Surrogate-model predictions for materials that may not exist:

Crystal	Symmetry	System	Functional	Remark	Result
CaCuSnS2	R-3m	-	ML-DFT-r2SCAN	-	plasma frequency ωp 3.03 eV
Tl2CuVS4	Fddd	antisite Tl on the vanadium sublattice	ML-DFT-HSE06	further charges may be stable	(0/1-) level relative to the valence band maximum 0.69 eV
AsOF3	Cmcm	-	ML-r²SCAN and r²SCAN+rVV10	-	low-frequency dielectric constant 6.32
CsAgTe	R3m	neutral missing Te atom, under tellurium-rich conditions	ML-r²SCAN+rVV10	-	energy of formation 2.91 eV
BaLi4Sc6Co3Ir6	Immm	-	ML-DFT-r2SCAN	-	compression modulus 81 GPa
Bi7Nb3O18	P1	N-on-O substitution, at the defect's most favorable μ limit	ML-r²SCAN with HSE06 band edges	further charges may be stable	formation energy for EF in the middle of the band gap 2.71 eV
Fe–Ni–Al–Si amorphous alloy (56 at.% Fe, 22 at.% Ni, 6 at.% Al and 16 at.% Si)	-	-	ML-DFT-r2SCAN	a learned potential made the glass; the modulus is about 15% above a fully relaxed glass's	modulus of elasticity in tension 146 GPa
P6/mmm TiB2(0001) on P63/mmc LaSeF(0001)	-	-	ML-r²SCAN+rVV10	this method failed a lab check	work of separation 1.67 J/m^2
MgZnTeSe(11-20) surface	R3m	-	ML-r²SCAN+rVV10	-	valence band maximum below the vacuum level 5.72 eV
Na5AuAs2	R-3m	-	ML-DFT-r2SCAN	-	effective mass of holes 0.89 mₑ
a-MgHfOx (Mg:Hf = 81:19)	-	-	ML-r²SCAN+rVV10	a learned potential made the glass	volumetric mass density 4.72 g/cc
W3CoC3(010) surface	Cmcm	-	an ML model of the study of adsorption in HSE06 (starting from r²SCAN's structures)	-	HSE06-calculated hydrogen adsorption energy ΔE_H -0.50 eV
amorphous Si43Sr29Sc15Bi13 oxide	-	-	ML-DFT-r2SCAN	a learned potential made the glass	predicted bandgap energy with band tails included 3.69 eV
Cd4Al6MoO16	I-43m	In-on-Cd substitution	ML-DFT-HSE06	further charges may be stable	(0/1-) level relative to the valence band maximum 4.40 eV
LiCSO3F3 bilayer	-	-	ML-r²SCAN+rVV10	this method failed a lab check	work of separation 0.139 J/m^2
Fe3Cu2Pt18O	C2/m	-	ML-DFT-r2SCAN	-	compression modulus 238 GPa
a-SiAlTiOx (Si:Al:Ti = 86:9:5)	-	-	ML-DFT-r2SCAN	a learned potential made the glass	energy of formation per atom -2.94 eV per atom
interface of β-AlGaO3 with β-Ga2O3, (−201) orientation, at the in-plane lattice constant of β-Al0.75In0.25GaO3	-	-	an ML model of a dielectric-dependent hybrid with spin–orbit coupling	this method failed a lab check	Ec(β-Ga2O3) - Ec(β-AlGaO3) -0.82 eV
V2Fe3Ni3	Pmmm	-	ML-DFT-r2SCAN	-	G-modulus 94 GPa
In3Ni3Si2	Pnma	-	ML-DFT-PBEsol	-	electron-phonon resistivity at 300 K 17.5 μΩ-cm
bcc W(100) deposited on cubic CrN(100)	-	-	ML-r²SCAN+rVV10	this method failed a lab check	work of separation 4.79 J/m^2
amorphous Pd47Ti33La20 oxide	-	-	ML-DFT-r2SCAN	a learned potential made the glass	zero-frequency dielectric constant 21.7
Zr6Ga2Ni10AgPd2	P4/mbm	-	ML-DFT-r2SCAN	-	plasma frequency ωp 2.88 eV
VTi2Ag	P4/mmm	-	ML-DFT-r2SCAN	-	predicted VBM–CBM gap 0.00 eV